Surrogate-model predictions

[ML-predicted r²SCAN+rVV10] Tm(0001) [P63/mmc]/YSi2(103) [I41/amd]: separation work = 2.57 J/m^2
[ML-predicted r²SCAN+rVV10] IrSi(011) [Pnma]/Hf(10-11) [P63/mmc]: separation work = 4.46 J/m^2